These calculated values have been blurred a little, so none is exact.

If approximate HSE06 is used for a substitutional Ca impurity at the Al site complexed with a H interstitial in wurtzite AlN (P6₃mc), the resulting Eb for neutral defects (positive if bound) is about 5.1 eV.
For a system consisting of a substitutional Ga impurity at the Al site complexed with a substitutional Ge impurity at the Al site in wurtzite AlN (P6₃mc), the approximate HSE06 Eb for neutral defects (positive if bound) is -0.15 eV.
Estimated Eb for neutral defects (positive if bound) for a H interstitial complexed with a H interstitial in bixbyite In₂O₃ (approximate HSE06): about -0.3 eV.
When a substitutional Hf impurity at the Al site complexed with a substitutional Hf impurity at the Al site in wurtzite AlN is treated with approximate HSE06, the Eb for neutral defects (positive if bound) is 0.99 eV.
With the approximate HSE06 functional, the Eb for neutral defects (positive if bound) for a substitutional Mg impurity at the In site complexed with a substitutional O impurity at the P site in zinc-blende InP (F-43m) works out to about 1.90 eV.
The Eb for neutral defects (positive if bound) for a substitutional Al impurity at the Zr site complexed with a substitutional Ta impurity at the Hf site in ordered Hf₀.₅Zr₀.₅O₂ (Pc, an ordered alloy), according to approximate HSE06, is 4.05 eV.
Within approximate HSE06, the Eb for neutral defects (positive if bound) for a substitutional Al impurity at the Hf site complexed with a substitutional F impurity at the O site in ordered Hf₀.₅Zr₀.₅O₂ (Pc, an ordered alloy) comes to about 5.3 eV.
The approximate HSE06 result for the Eb for neutral defects (positive if bound) of a substitutional Sc impurity at the Si site complexed with a vacant C site in 4H-CSi is 4.08 eV.
Going by approximate HSE06, the Eb for neutral defects (positive if bound) for Ga on Zn's site next to interstitial O in InGaZnO4 (P2/m, an ordered alloy) should be -0.01 eV.
Based on approximate HSE06, the Eb for neutral defects (positive if bound) for O on As's site next to Sn on Ga's site in zinc-blende GaAs (F-43m) is estimated at 1.81 eV.
The approximate HSE06 result for the Eb for neutral defects (positive if bound) of C on Al's site next to a vacancy of Al in α-Al2O3 (R-3c) (remark: v_Al can rearrange into a lower defect) is about 5.2 eV.
We consider interstitial Li next to interstitial O in diamond cubic Si (Fd-3m), for which the approximate HSE06 Eb for neutral defects (positive if bound) is -0.19 eV.
At the approximate HSE06 level, the Eb for neutral defects (positive if bound) for Al on Zn's site next to Al on Zn's site in zinc-blende ZnSe (F-43m) is about -0.44 eV.
We consider a substitutional Al impurity at the Zn site complexed with a vacant In site in GaInO₄Zn (P2/m, an ordered alloy) (remark: Al_Zn–v_In(0) can rearrange into a lower defect; Al_Zn–v_In can rearrange into a lower defect; the host may rearrange around v_In(0)), for which the approximate HSE06 Eb for neutral defects (positive if bound) is about 1.95 eV.
The approximate HSE06 result for the Eb for neutral defects (positive if bound) of a substitutional Sr impurity at the Zr site complexed with a H interstitial in monoclinic O₂Zr (P2₁/c) (remark: the host may rearrange around Sr_Zr(0)) is 4.15 eV.
The short answer is that the approximate HSE06 Eb for neutral defects (positive if bound) for a substitutional F impurity at the O site complexed with a substitutional F impurity at the O site in θ-Al₂O₃ is 1.75 eV.
In approximate HSE06, the Eb for neutral defects (positive if bound) associated with Ge on Al's site next to Li on Al's site in wurtzite AlN (P63mc) is 5.6 eV.
